Surrogate-model predictions

Calculations on P substituting for Al paired with one O atom in place of a host Al atom at nearest-neighbour distance in theta-Al2O3 with ML-estimated HSE06 (remark: shallow levels aren't counted) yield a ε(-2/-3) referenced to the valence band edge of 5.41 eV. Calculations on the In-on-B substitution and Cl on the N sublattice on neighbouring sites in bulk hexagonal BN with ML-HSE06 yield a complex binding energy, Cl_N(0) + In_B(-1) → Cl_N–In_B(-1) of 3.26 eV. With ML-HSE06, we obtain for a nearest-neighbor pair of Nb substituting for La and a Ca_La substitution in rhombohedral LaAlO3 [R-3c] a E_B (neutral) of 3.91 eV. Calculations on Fe(i) with charge +1 in ZnTe (zinc-blende) with ML-estimated r2SCAN yield a migration barrier of 0.39 eV. Calculations on the interstitial Ge atom carrying total charge 0 in GaN [P63mc] (wurtzite) with ML-predicted HSE06 yield a rate-limiting migration barrier of 1.13 eV. Calculations on a nearest-neighbor pair of an extra, interstitial Cr atom and a N atom occupying an O site in monoclinic HfO2 with estimated HSE06 yield a binding energy with the Fermi level at the host's own trapped hole's level of -3.06 eV. Calculations on a Li_Zn substitution beside a Fe atom occupying a Zn site in zinc-blende ZnSe [F-43m] with surrogate HSE06 (remark: shallow levels aren't counted) yield an energy of the 0/-1 transition below the conduction band bottom of 1.75 eV. With ML-HSE06, we obtain for a single P atom replacing Si paired with C at an interstitial site at nearest-neighbour distance in diamond cubic Si a binding energy (positive if they attract) (P_Si(+1) + C_i(-1) + e⁻ → P_Si–C_i(-1)) of 1.11 eV. Calculations on vanadium interstitial migration in CdTe [F-43m, no. 216] (zinc-blende, charge state +4) with estimated HSE06 yield a migration barrier of 1.36 eV. Calculations on the Si-on-Ti substitution paired with one Ta atom in place of a host Ti atom at nearest-neighbour distance in rutile TiO2 with estimated HSE06 yield an energy released by the reaction Si_Ti(0) + Ta_Ti(0) → Si_Ti–Ta_Ti(0) of 0.01 eV. Calculations on Ta on Hf's site next to Ta on Hf's site in HfZrO4 [Pc] (an ordered alloy) with surrogate HSE06 yield a binding energy (positive if they attract) (Ta_Hf(-3) + Ta_Hf(-1) → Ta_Hf–Ta_Hf(-4)) of 0.14 eV. With surrogate HSE06, we obtain for sulfur substituting for selenium next to interstitial chlorine in 2H-WSe2 a charge-conserving binding energy for S_Se(0) + Cl_i(+1) → S_Se–Cl_i(+1) of 0.29 eV.